Task: estimate the ML-r2SCAN meta-GGA result for Sr6Ge9O2S22 [R-3] (remark: without LO-TO splitting).
Answer: ω_max(Γ) 598 1/cm